In place of calculations or measurements, all entries below give a machine-learned model's estimate of what the named method would yield. Some random noise has been added.

At the surrogate HSE06 hybrid DFT level, the binding energy of the complex (neutral defects, > 0 is attractive) for a complex of As replacing Si and Ag replacing Si in zinc-blende SiC is 1.8 eV.
Surrogate r2SCAN meta-GGA | one tantalum atom in an interstitial position at the interface of Ni2Si on Ge(111) (remark: an idealized interface) | segregation energy (minimum dopant energy over interface sites minus its energy within the semiconductor) | -2.6 eV
Surrogate HSE06 hybrid DFT binding energy (positive if they attract) (between neutral defects) for Ag on Ge's site next to interstitial H in diamond-cubic Ge (Fd-3m): 1.1 eV.
This section concerns a complex of C on a lattice site and Ag on a lattice site in diamond-cubic Ge (Fd-3m, cubic), whose binding energy (positive if they attract) (between neutral defects) in surrogate HSE06 hybrid DFT is 0.7 eV.
Modelling the Ca–F complex (Ca_C–F_C) in diamond (carbon) with surrogate HSE06 hybrid DFT, one finds that the binding energy (positive if they attract) (between neutral defects) is 7.7 eV.
Evaluating the total binding energy for a single C3BiV defect in diamond-cubic Ge (Fd-3m) (remark: all defects neutral) with surrogate HSE06 hybrid DFT gives about 2.4 eV.
Result for a Ba atom occupying a W lattice site next to a F atom occupying a Se lattice site (BaW–FSe) in 2H-WSe2, surrogate HSE06 hybrid DFT level, binding energy for neutral pair from neutral constituents (positive = bound): 3.1 eV.
With exchange and correlation described by surrogate r2SCAN+rVV10, the relaxed separation work (lower of the values for leaving the impurity on the film or on the substrate) for the In(101)/TiSi(001) (FeB type) interface with hydrogen at 0.67 monolayer coverage (remark: this method has passed no lab check, and failed one on pairs that react) is 1.4 J m⁻².
For the (O<sub>N</sub> + S<sub>i</sub>) complex in wurtzite GaN (P6<sub>3</sub>mc, hexagonal), the binding energy of the complex (positive means attraction) for neutral defects at the surrogate HSE06 hybrid DFT level of theory is 2.7 eV.
Here the interfacial work of separation for the interface between Ti(0001) and Bi2O3(-101) (bismite type) containing 9.9 atoms of carbon per square nanometre (remark: not checked against measurements) is given by surrogate r2SCAN meta-GGA as 4.0 J m⁻².
We consider the Sn_Ti–F_i center in anatase (titania), for which the surrogate HSE06 hybrid DFT E_bind (neutral pair from neutral constituents, energy cost of separating the pair) is about 0.86 eV.
